Estimates from a network trained on simulations for real and hypothetical materials

Q: What does ML-r2SCAN+U give for NiUO₄ (nickel uranium oxide) in Cmmm (absolute temperature 300 K)?
A: The frequency below which heat is carried (50%) is 73.0 cm-1.

Task: estimate the ML-r2SCAN+rVV10 result for Se1 Sn2 Te1 in P2₁/m (absolute temperature 300 K).
Answer: frequency below which heat is carried (50%) 36.9 cm-1

Task: estimate the ML-r2SCAN+rVV10 result for BaSr₂Dy₆S₁₂ (barium strontium dysprosium sulfide) in R3̄c (absolute temperature 300 K).
Answer: frequency below which heat is carried (50%) 36.9 cm-1

Task: estimate the ML-DFT (r2SCAN) result for KZrAsOsSe3 in P21 (at 300 K).
Answer: frequency below which heat is carried (50%) 39.8 cm-1